These calculated values have been blurred a little, so none is exact

approximate HSE06 run on monoclinic ZrO2 (space group P21/c), C on O's site next to Ca on Zr's site (remark: the host may rearrange around C_O–Ca_Zr(+2)) finished: (4+/2+) level relative to the valence band maximum = 2.64 eV
approximate HSE06 run on HfZrO4 (space group Pc), carbon–strontium defect pair (C_O–Sr_Hf), compositionally ordered alloy (remark: C_O–Sr_Hf(+4) may not be converged; the host may rearrange around C_O–Sr_Hf(+2)) finished: (4+/2+) level relative to the valence band maximum = 2.79 eV
approximate HSE06 run on monoclinic HfO2, sulfur–tungsten defect pair (S_O–W_Hf) (remark: a level of S_O–W_Hf may be missing) finished: (2+/+) level relative to the valence band maximum = 2.42 eV
approximate HSE06 run on α-quartz SiO2 (space group P3221), C on Si's site next to interstitial Cu (remark: C_Si–Cu_i can rearrange into a lower defect) finished: (+/0) level relative to the valence band maximum = 4.85 eV
approximate HSE06 run on zincite (ZnO), lithium–lithium defect pair (Li_Zn–Li_Zn) finished: (−/2−) level relative to the valence band maximum = 0.64 eV
approximate HSE06 run on alpha-GaN, germanium–manganese defect pair (Ge_Ga–Mn_Ga) finished: (2+/+) level relative to the valence band maximum = 0.38 eV
approximate HSE06 run on beta-Ga2O3 (space group C2/m), vacancy–hydrogen defect pair (V_O–H_i) (remark: the atom fills the vacancy; at or just beyond a band edge in HSE06) finished: (+/−) level relative to the valence band maximum = 4.54 eV
approximate HSE06 run on sapphire (Al2O3), magnesium–vacancy defect pair (Mg_Al–V_Al) (remark: Mg_Al–v_Al(+2) can rearrange into a lower defect; the host may rearrange around Mg_Al–v_Al(+2); Mg_Al–v_Al(+1) can rearrange into a lower defect; the host may rearrange around Mg_Al–v_Al(+1); Mg_Al–v_Al can rearrange into a lower defect) finished: (2+/+) level relative to the valence band maximum = 0.94 eV
approximate HSE06 run on rhombohedral LaAlO3, strontium–vacancy defect pair (Sr_La–V_Al) (remark: the host may rearrange around Sr_La–v_Al(0)) finished: (0/4−) level relative to the valence band maximum = 1.5 eV
approximate HSE06 run on wurtzite BeO (space group P63mc), B on Be's site next to a vacancy of Be finished: (0/−) level relative to the valence band maximum = 2.78 eV
approximate HSE06 run on 4H-SiC (space group P63mc), carbon vacancy finished: (−/2−) level relative to the valence band maximum = 2.61 eV
approximate HSE06 run on β-Si3N4, aluminum–carbon defect pair (Al_Si–C_Si) finished: (0/−) level relative to the valence band maximum = 1.49 eV
approximate HSE06 run on diamond cubic Si, boron–boron defect pair (B_Si–B_Si) finished: (0/2−) level relative to the valence band maximum = 0.51 eV
approximate HSE06 run on InGaZnO4 (space group P2/m), Li on Zn's site next to interstitial F, an ordered alloy (remark: Li_Zn–F_i(+2) can rearrange into a lower defect; Li_Zn–F_i can rearrange into a lower defect) finished: (2+/+) level relative to the valence band maximum = 0.3 eV
approximate HSE06 run on zinc-blende GaAs, gallium–vacancy defect pair (Ga_As–V_As) (remark: Ga_As–v_As(-3) can rearrange into a lower defect; Ga_As–v_As can rearrange into a lower defect) finished: (−/3−) level relative to the valence band maximum = 0.51 eV
approximate HSE06 run on zinc-blende AlAs (space group F-43m), beryllium–vacancy defect pair (Be_Al–V_As) finished: (0/−) level relative to the valence band maximum = 1.43 eV
approximate HSE06 run on hexagonal BN, carbon–carbon defect pair (C_B–C_B) finished: (2+/+) level relative to the valence band maximum = 1.86 eV
approximate HSE06 run on wurtzite AlN (space group P63mc), germanium–scandium defect pair (Ge_Al–Sc_Al) finished: (+/−) level relative to the valence band maximum = 4.78 eV
approximate HSE06 run on diamond-cubic Ge, lattice vacancy (remark: at or just beyond a band edge in HSE06) finished: (+/0) level relative to the valence band maximum = 0.49 eV